Surrogate-model predictions

the Zr5Si3(0001) (P6_3/mcm)/KLaTe2(0001) (R-3m) interface was studied in ML-r2SCAN+rVV10 (remark: this method failed a lab check: work of separation), where its work of separation equals 0.74 J/m².

Within ML-r2SCAN+rVV10, the PdGe(111) (Pnma)/Mn5Ge3(10-10) (P6_3/mcm) interface is found to have a work of separation of 2.25 J/m².

the HgIn(10-14) (R-3m)/NdN(100) (Fm-3m) interface was studied in ML-r2SCAN+rVV10 (remark: this method failed a lab check: work of separation), where its work of separation equals 1.04 J/m².

Within ML-r2SCAN+rVV10, the Ti2Se(010) (Pnnm)/NbFeSb(110) (F-43m) interface (remark: this method failed a lab check: work of separation) is found to have a work of separation of 2.59 J/m².

Pm-3n Nb3Sn(110) on Pm-3m ErMg(110) was studied in ML-r2SCAN+rVV10, where its work of separation equals 3.08 J/m².

Fd-3m YIr2(110) on P-3m1 Mg3Nb6O11(11-20) was studied in ML-r2SCAN+rVV10 (remark: this method failed a lab check: work of separation), where its work of separation equals 2.26 J/m².

Within ML-r2SCAN+rVV10, the AgScO2(11-20) (R-3m)/BaCO3(100) (Pnma) interface is found to have a work of separation of 0.88 J/m².

the Fe(110) (Im-3m)/NbP(101) (I4_1md) interface was studied in ML-r2SCAN+rVV10, where its work of separation equals 4.07 J/m².

the Al5C3N(0001) (P6_3/mmc)/AgCoO2(0001) (P6_3/mmc) interface was studied in ML-r2SCAN+rVV10, where its work of separation equals 1.85 J/m².

Within ML-r2SCAN+rVV10, P6/mmm ZrB2(10-11) on Pbca ZnAs(010) (remark: this method failed a lab check: work of separation) is found to have a work of separation of 1.91 J/m².

Within ML-r2SCAN+rVV10, the Cr2AlC(0001) (P6_3/mmc)/Mo5Si3(101) (I4/mcm) interface is found to have a work of separation of 5.35 J/m².

the NiAl(110) (Pm-3m)/CoGa(110) (Pm-3m) interface was studied in ML-r2SCAN+rVV10, where its work of separation equals 3.86 J/m².

the Sb2Te(0001) (P-3m1)/FePt(001) (P4/mmm) interface was studied in ML-r2SCAN+rVV10, where its work of separation equals 2.24 J/m².

Within ML-r2SCAN+rVV10, the GaN(110) (F-43m)/PtS2(0001) (P-3m1) interface is found to have a work of separation of 0.48 J/m².

Within ML-r2SCAN+rVV10, the Pd4S(110) (P-42_1c)/NiB(010) (Cmcm) interface is found to have a work of separation of 3.65 J/m².

Within ML-r2SCAN+rVV10, the AgAlTe2(103) (I-42d)/WS2(0001) (P6_3/mmc) interface is found to have a work of separation of 0.22 J/m².

F-43m TaRuSb(110) on Fd-3m MgSc2S4(110) was studied in ML-r2SCAN+rVV10, where its work of separation equals 1.58 J/m².

Within ML-r2SCAN+rVV10, P-6m2 LiPd(10-11) on P42/ncm AuI(001) (remark: this method failed a lab check: work of separation) is found to have a work of separation of 1.14 J/m².

Within ML-r2SCAN+rVV10, the Al(111)/VB(111) (CrB type) interface (remark: this method has passed no lab check, and failed one on pairs that react) is found to have a work of separation of 3.54 J/m².

the Cu2SnTe3(010) (Imm2)/TiNiSn(110) (F-43m) interface was studied in ML-r2SCAN+rVV10 (remark: this method failed a lab check: work of separation), where its work of separation equals 2.32 J/m².

Within ML-r2SCAN+rVV10, Pnma Cr3C2(001) on I41md NbAs(103) is found to have a work of separation of 3.36 J/m².

Within ML-r2SCAN+rVV10, the GeTe(11-20) (R3m)/Sr3BiN(110) (Pm-3m) interface is found to have a work of separation of 0.82 J/m².

Within ML-r2SCAN+rVV10, the Cu2HgSiSe4(010) (Pmn2_1)/SrMg2As2(10-11) (P-3m1) interface is found to have a work of separation of 0.5 J/m².

Within ML-r2SCAN+rVV10, the K2SnCl6(100) (Fm-3m)/NaMgAs(001) (P4/nmm) interface is found to have a work of separation of 0.28 J/m².